Approximate values from a learned model for real and hypothetical materials (not first-principles results)

With ML-RPBE, we obtain for SrY8Cu2Pd2Rh (60-1) in C2/m an adsorption energy of H by RPBE of -0.81 eV.
With an ML model of a dielectric-dependent hybrid + SOC, we obtain for the Ca0.5Pb0.5Zr0.5Hf0.5O3/BaSnO3 heterojunction on PbHfO3(001) (remark: this method failed a lab check) a hole barrier from the first layer into the second of 1.52 eV.
Calculations on Sr3CaAs2O9 (201) in P21/c with ML-BEEF-vdW, on RPBE's structures yield an adsorption energy of N by BEEF-vdW of 2.18 eV.
Calculations on TiBa (100) in Fm-3m with ML-RPBE yield an adsorption energy of O by RPBE of -2.51 eV.
With ML-r2SCAN+rVV10, we obtain for amorphous Al49Ti30La21 oxide (remark: a learned potential made the glass) a formation energy of -3.40 eV/atom.
With ML-r2SCAN+rVV10, we obtain for amorphous Al20.7Mg11.4Zr6.5Hf2O59.4 (remark: a learned potential made the glass) a formation energy of -3.27 eV/atom.
Calculations on the Zr3Cu4Si2/GaN(0001) interface with ML-r2SCAN meta-GGA yield an interface energy of -0.47 J/m².
Calculations on a BaTiO3(100) [P4mm]/KF(100) [Fm-3m] junction with ML-r2SCAN+rVV10 with HSE06 band edges yield a valence offset (film less substrate) of 3.06 eV.
With ML-r2SCAN+rVV10, we obtain for single-layer WSi2N4 in contact with In(001) a unrelaxed work of separation of 0.31 J/m².
With ML-r2SCAN meta-GGA, we obtain for the (114) surface of ScZn2Si in P4/mmm a work function of 3.92 eV.
With ML-r2SCAN meta-GGA, we obtain for BaSr4In2O8 in Pm a shear modulus of 44.7 GPa.
Calculations on single-layer arsenene in contact with Ru(11-20) with ML-r2SCAN+rVV10 yield a unrelaxed work of separation of 4.71 J/m².
With ML-r2SCAN on a learned potential's paths, we obtain for Zn vacancy diffusion in Sr2Zn3 in Immm (path: the easiest) a migration barrier of 0.69 eV.
Calculations on La2BiN in R-3m with ML-r2SCAN+rVV10 yield a bulk modulus of 73 GPa.
Calculations on interstitial S diffusion in KErS2 in P63/mmc (path: the easiest) with ML-r2SCAN+rVV10 on a learned potential's paths yield a migration barrier of 0.42 eV.
Calculations on Ca2Zn7Ga3Cu3Ir7 (106) in P4mm with ML-r2SCAN meta-GGA yield a work function of 4.32 eV.
With ML-r2SCAN with hybrid band edges, we obtain for a-SiO2 on Ge7Sn (remark: a learned potential made the glass; this method failed a lab check) an electron barrier of 4.55 eV.
Calculations on the Fe(110) [Im-3m]/AlPO4(0001) [P3121] contact with ML-r2SCAN+rVV10 with HSE06 band edges (remark: this method failed a lab check) yield an electron barrier of 2.96 eV.
Calculations on amorphous Y21Si13Mg4.2O61.8 with ML-HSE06 hybrid DFT (remark: a learned potential made the glass) yield an estimated gap with tail states of 5.45 eV.
Calculations on Al2MnRu in P4/mmm with ML-r2SCAN meta-GGA yield a plasma frequency of 4.09 eV.
With ML-r2SCAN+rVV10 with HSE06 band edges, we obtain for the PtSb(10-10) [P63/mmc]/AgGaTe2(101) [I-42d] contact (remark: this method failed a lab check) an electron barrier of 0.65 eV.
Calculations on amorphous Al18.8Mg10.8Hf7.2Si3.2O59.9 with ML-r2SCAN with HSE06's shift (remark: a learned potential made the glass; this method failed a lab check) yield an estimated Tauc gap of 5.81 eV.
With ML-HSE06 + SOC, we obtain for the Al0.0625Ga0.9375As0.125Sb0.875/In0.4375Al0.5625Sb heterojunction on GaSb(001) (remark: this method failed a lab check) a hole barrier from the first layer into the second of 0.06 eV.
Calculations on I4/mcm CuAl2(110) on C2 BaTi2O5(001) with ML-r2SCAN+rVV10 (remark: this method failed a lab check) yield a work of separation of 1.07 J/m².